Surrogate-model predictions

compound, space group, system, method, remark, result
4H-SiC, P63mc, single C interstitial with a single Sb atom replacing C as its nearest neighbour, ML-HSE06, shallow levels aren't counted, +2/+1 level below the conduction band minimum 1.97 eV
diamond cubic Si, Fd-3m, single Mn interstitial and the P-on-Si substitution on neighbouring sites, surrogate HSE06, shallow levels aren't counted, +2/+1 level below the conduction band minimum 0.6 eV
zinc-blende GaAs, F-43m, Cu on Ga's site next to Mg on Ga's site, surrogate HSE06, shallow levels aren't counted, -1/-2 transition level relative to the CBM (downward) 0.92 eV
"Hf0.5Zr0.5O2 in hafnia's polar orthorhombic form, with Hf and Zr in alternate (001) planes", -, Fe on Hf's site next to a vacancy of O, ML-HSE06, shallow levels aren't counted, charge transition level (+1/0) below the conduction band minimum 2.97 eV
wurtzite GaN, -, nearest-neighbor pair of a Cu_i interstitial and a V_Ga vacancy, surrogate HSE06, shallow levels aren't counted, CBM-referenced depth of ε(+2/+1) 3.17 eV
baddeleyite-type HfO2, -, vacancy of O next to interstitial N, ML-HSE06, shallow levels aren't counted, charge transition level (+5/+4) below the conduction band minimum 5.05 eV
wurtzite AlN, P63mc, O on the N sublattice adjacent to one Fe atom in place of a host Al atom, ML-predicted HSE06, shallow levels aren't counted, 0/-2 transition level relative to the CBM (downward) 0.18 eV
α-Al2O3, -, Mn occupying one Al site in the first coordination shell of a single Zr atom replacing Al, ML-HSE06, shallow levels aren't counted, +1/0 level below the conduction band minimum 5.2 eV